# Properties predicted by machine learning for known or invented materials (not calculations)

| Formula | Space group | Case | Method | Remark | Result |
|---|---|---|---|---|---|
| Be dissolved in W at 900 K | - | - | ML-r²SCAN | - | free energy of solute segregation to grain boundaries -1.81 eV |
| Ca4SeS3 | P-1 | Se monovacancy (VSe), at the allowed chemical potentials that minimize its formation energy | ML-r2SCAN+rVV10 with HSE06 band edges | further charges may be stable | formation energy with the Fermi level at midgap -0.50 eV |
| AgIn2SbTe2 (001) surface | I-4m2 | - | ML-r²SCAN | - | ionization energy 5.18 eV |
| Y3Te2S2 | C2/m | - | ML-r2SCAN+rVV10 | - | predicted band gap 0.00 eV |
| Ba3Si2Sb4 | Imma | - | ML-HSE06 | - | predicted band gap 0.42 eV |
| wurtzite-structured GaN(11−20)/Ir(111) interface | - | - | ML-r2SCAN+rVV10 with HSE06 band edges | - | n-type barrier height 1.53 eV |
| Be10Si3O16 | Pmn21 | - | ML-r²SCAN | - | effective hole mass 4.4 m_0 |
| La23Y2MnAl33 | Amm2 | - | ML-r²SCAN | - | predicted band gap 0.00 eV |
| MgHg2Cd2Se5 | I-4m2 | one cadmium and one magnesium atom with their lattice sites swapped, charge: 0 | ML-r2SCAN+rVV10 | - | total energy change on exchanging the positions of two nearby atoms -0.07 eV |
| UO2Br2 | Pnma | one bromine and one uranium atom with their lattice sites swapped, charge: 0 | ML-r²SCAN | - | total energy change on exchanging the positions of two nearby atoms 6.28 eV |
| melt-quenched amorphous GaTaON (27 at.% Ga, 10 at.% Ta, 58 at.% O and 5 at.% N) | - | - | ML-r²SCAN | a learned potential made the glass | formation energy E_f -2.36 eV per atom |
| amorphous Hf56Ta44 | - | - | ML-r²SCAN | a learned potential made the glass | static k value 18.2 |
| Rh4Zn3Al | Im-3m | - | ML-HSE06 | - | predicted band gap 0.00 eV |
| Mg3Ge2 | P43212 | - | ML-r²SCAN | - | bulk modulus B0 57 GPa |
| K2MgRuH6 | P-3m1 | - | ML-r²SCAN | - | conduction-band effective mass 0.92 m_0 |
| NbSe2/1L-GaTe | - | - | ML-r2SCAN+rVV10 with HSE06 band edges | this method failed a lab check | n-type barrier height 1.68 eV |